{"compound": "GaSiSe₃ (2L)", "method": "ML-r2SCAN+rVV10", "remark": "this method failed a lab check", "interfacial work of separation [J m⁻²]": 0.256}
{"compound": "GeIn₂Te₄", "space_group": "Pbam", "method": "ML-r2SCAN and r2SCAN+rVV10", "ion-clamped dielectric constant": 12.4}
{"compound": "film of Cr(110) on ZnGa₂O₄(001)", "method": "ML-r2SCAN+rVV10 with HSE06 band edges", "n-type SBH [eV]": 0.48}
{"compound": "Cmcm CrB(111) on a F4̄3m VFeSb(110) substrate", "method": "ML-r2SCAN+rVV10 with HSE06 band edges", "remark": "this method failed a lab check", "n-type SBH [eV]": 0.54}
{"compound": "amorphous 80SiO₂-8.1Al₂O₃-11.9GeO₂ (mol%)", "method": "ML-r²SCAN", "remark": "a learned potential made the glass", "ε_s": 4.31}
{"compound": "film of crystalline TaRh on amorphous HfO₂", "method": "ML-r²SCAN", "remark": "a learned potential made the glass", "unrelaxed work of adhesion [J m⁻²]": 3.35}
{"compound": "cesium cadmium chloride (CsCdCl₃)", "space_group": "Pm3̄m", "method": "ML-HSE06", "ion-clamped dielectric constant": 3.14}
{"compound": "Ba2GeO4", "space_group": "Pnma", "method": "ML-HSE06", "estimated energy gap [eV]": 5.85}
{"compound": "In0.875Al0.125P0.3125Sb0.6875/In0.6875Ga0.3125As0.5Sb0.5 on GaSb(001)", "method": "ML-HSE06 with spin–orbit coupling", "remark": "this method failed a lab check", "CBO (In₀.₆₈₇₅Ga₀.₃₁₂₅As₀.₅Sb₀.₅ − In₀.₈₇₅Al₀.₁₂₅P₀.₃₁₂₅Sb₀.₆₈₇₅) [eV]": -0.33}
{"compound": "Rh₃Sn₂Bi", "space_group": "Cm", "system": "(110) face", "method": "ML-RPBE", "RPBE adsorption energy of H [eV]": -0.33}
{"compound": "amorphous Bi54Ta46 oxide", "method": "ML-r²SCAN", "remark": "a learned potential made the glass", "ε_s": 26.0}
{"compound": "Al3Sn33BC36", "space_group": "Cm", "method": "ML-HSE06", "estimated energy gap [eV]": 1.31}
{"compound": "ZrTi₂C", "space_group": "Cmcm", "method": "ML-r²SCAN", "bare plasma frequency ω_pl [eV]": 3.23}
{"compound": "Ga2Pt2O7", "space_group": "P21/m", "method": "ML-r²SCAN", "shear modulus [GPa]": 69}
{"compound": "amorphous As34Sb16Se50", "method": "an ML model of a learned potential", "specific mass [g/cm3]": 4.62}
{"compound": "Gd₃Lu₃Mn₂SiS₁₄", "space_group": "P3", "method": "ML-r²SCAN", "E_form [eV/atom]": -1.81}
{"compound": "P₃Se₂", "space_group": "C2/m", "method": "ML-r2SCAN+rVV10", "E_form [eV/atom]": -0.02}
{"compound": "Sr2V2O7", "space_group": "C2/m", "system": "Si on V's site", "method": "ML-DD-RSH-CAM", "remark": "further charges may be stable", "(1+/0) thermodynamic transition level above the valence band edge [eV]": 2.15}
{"compound": "Pt2RhZn4", "space_group": "Cmmm", "system": "(100) surface", "method": "ML-r²SCAN", "electron work function [eV]": 4.50}
{"compound": "K₂SnSi₆O₁₅", "space_group": "P1̄", "system": "(101) face", "method": "ML-r²SCAN", "γ_surf [J m⁻²]": 1.14}
{"compound": "La₃Cu₂Zn₇", "space_group": "R3̄m", "method": "ML-r²SCAN", "shear modulus [GPa]": 26.8}
{"compound": "amorphous Si₃₄Ca₃₂H₂₇Ni₇ (2.401 g/cm3)", "method": "ML-r²SCAN", "remark": "a learned potential made the glass", "ε_s": 15.4}
{"compound": "1L-WSi₂N₄ on a TaN(110) electrode", "method": "ML-r2SCAN+rVV10", "rigid work of separation [J m⁻²]": 1.11}
{"compound": "amorphous Sb38La29Sc19Al14 oxide", "method": "ML-r²SCAN", "remark": "a learned potential made the glass", "ΔE_f [eV/atom]": -2.85}
{"compound": "amorphous As57Y43 oxynitride with 36% N", "method": "ML-r²SCAN", "remark": "a learned potential made the glass", "ΔE_f [eV/atom]": -2.09}
{"compound": "KNa2PuBr6", "space_group": "R3", "method": "ML-r2SCAN+rVV10", "estimated energy gap [eV]": 1.10}
{"compound": "YCoRh₂B", "space_group": "P4/mmm", "system": "neutral Y vacancy (V_Y), Y-rich limit", "method": "ML-r²SCAN", "formation enthalpy [eV]": 4.77}
{"compound": "amorphous Si81Hf10Ti9 oxide", "method": "ML-r2SCAN+rVV10", "remark": "a learned potential made the glass", "Young modulus [GPa]": 66}
{"compound": "Zr₂Ti₄Co₃", "space_group": "Cmcm", "system": "(130) face", "method": "ML-r²SCAN", "γ_surf [J m⁻²]": 2.08}
{"compound": "Zr₆PdGa", "space_group": "Pm3̄", "method": "ML-r²SCAN", "estimated energy gap [eV]": 0.00}
{"compound": "TlGeBrF2", "space_group": "P21/m", "method": "ML-r2SCAN+rVV10", "bulk modulus B_0 [GPa]": 18.5}
{"compound": "La9HfTi2In", "space_group": "P21/m", "system": "(100) surface", "method": "ML-RPBE", "RPBE adsorption energy of N [eV]": -2.46}